According to ML-r2SCAN+rVV10, Y2TeSeS (C2/m) has a me* of 0.7 m₀.

According to ML-r2SCAN+rVV10, AgAuBi2Cs2K2 (No. 14) has a me* of 0.3 m₀.

According to ML-r2SCAN+rVV10, Mg2Se3 (No. 109) has a me* of 0.4 m₀.

At the ML-r2SCAN+rVV10, without spin-orbit coupling, over all directions level, Ca2Y2In5Cu3Se4S10 (P-1) shows a me* of 0.25 m₀.

According to ML-DFT-r2SCAN, Ca2O8Pb3 (No. 12) has a me* of 0.4 m₀.

At the ML-DFT-r2SCAN level, F4H2S2Zn3 (No. 58) shows a me* of 0.4 m₀.

According to ML-DFT-r2SCAN, B5CdNdO10 (No. 14) has a me* of 0.7 m₀.

According to ML-r2SCAN+rVV10, F6H12O4Se20 (No. 2) has a me* of 2.0 m₀.

At the ML-r2SCAN+U level, Sr2V3Ni6O17 (P1) shows a me* of 10 m₀.

At the ML-r2SCAN+U level, GaSnTe7Y3 (No. 107) shows a me* of 0.3 m₀.

At the ML-r2SCAN+rVV10 level, K2C4O2S2·2H2O (No. 14) shows a me* of 2.5 m₀.

At the ML-DFT-r2SCAN level, CeK2O6U (No. 225) shows a me* of 28 m₀.

According to ML-r2SCAN+U, Mg14MnO16S (No. 5) has a me* of 9 m₀.

According to ML-DFT-r2SCAN, Ca3O9W2 (No. 15) has a me* of 1.5 m₀.

At the ML-DFT-r2SCAN level, O8P2SbZn (No. 147) shows a me* of 1.9 m₀.

At the ML-r2SCAN+rVV10 level, TlBiCu2Cl6 (R-3) shows a me* of 0.8 m₀.

According to ML-r2SCAN+rVV10, LiSeH·H2O (No. 12) has a me* of 0.4 m₀.

At the ML-r2SCAN+rVV10 level, F13Ge2Sc2Te (No. 14) shows a me* of 9 m₀.

At the ML-r2SCAN+U level, ZrS3O8 (P-1) shows a me* of 2.7 m₀.

At the ML-r2SCAN+rVV10 level, GaIBr2 (C2/m) shows a me* of 0.8 m₀.

At the ML-r2SCAN+U level, Ti15SiO32 (I-4m2) shows a me* of 1.6 m₀.

According to ML-r2SCAN+U+rVV10, FrCaCrCl6 (P312) has a me* of 17 m₀.

According to ML-DFT-r2SCAN, Ba2FH3 (No. 26) has a me* of 1.0 m₀.

At the ML-r2SCAN+rVV10 level, La2S2Se (No. 194) shows a me* of 0.8 m₀.

At the ML-DFT-r2SCAN level, Cs2F4Zn (No. 64) shows a me* of 0.5 m₀.

According to ML-DFT-r2SCAN, Hf2LiS6Sc (No. 162) has a me* of 0.8 m₀.

At the ML-r2SCAN+U level, ZnNiSiSe4 (Pbcm) shows a me* of 1.2 m₀.

At the ML-r2SCAN+rVV10 level, F7GaHf (No. 67) shows a me* of 1.5 m₀.

At the ML-DFT-r2SCAN level, Gd2MgPdO6 (R-3) shows a me* of 3 m₀.

At the ML-DFT-r2SCAN level, KRb2P3O9 (P-1) shows a me* of 0.5 m₀.

At the ML-r2SCAN+rVV10 level, RbAg2I3 (Pnma) shows a me* of 0.3 m₀.

According to ML-r2SCAN+rVV10, FRb3S2 (No. 2) has a me* of 0.7 m₀.